Estimated by a model fitted to DFT

alpha-quartz GeO2 in P3121, Ga on O's site next to La on Ge's site / ML-predicted HSE06 / binding energy of the complex (Ga_O^1+ + La_Ge^0 → (Ga_O–La_Ge)^1+, isolated defects minus complex) 3.65 eV